A fitted model's guesses for real and hypothetical materials (not calculations)

1. film of Y3Si5 on 4H-SiC (000-1): ML-r2SCAN with HSE06 band edges (remark: this method failed a lab check) barrier height Φ_Bn 2.08 eV
2. ZrNi3 on N-terminated diamond(110): ML-r2SCAN with HSE06 band edges (remark: this method failed a lab check) barrier height Φ_Bn 2.67 eV
3. film of PtAl2 on Si (001): ML-r2SCAN with HSE06 band edges (remark: this method failed a lab check) barrier height Φ_Bn 0.69 eV
4. YIr on AlGaN2(0001): ML-r2SCAN with HSE06 band edges (remark: this method failed a lab check) barrier height Φ_Bn 1.24 eV
5. IrO2 on c-BN(110): ML-r2SCAN with HSE06 band edges (remark: this method failed a lab check) barrier height Φ_Bn 4.56 eV
6. film of NiZn on Si (110): ML-r2SCAN with HSE06 band edges (remark: this method failed a lab check) barrier height Φ_Bn 0.48 eV
7. film of Pt3Ga on H-terminated diamond (001): ML-r2SCAN with HSE06 band edges (remark: this method failed a lab check) barrier height Φ_Bn 4.91 eV
8. film of ErPt3 on Ge (111): ML-r2SCAN with HSE06 band edges (remark: this method failed a lab check; 4f levels left out) barrier height Φ_Bn 0.68 eV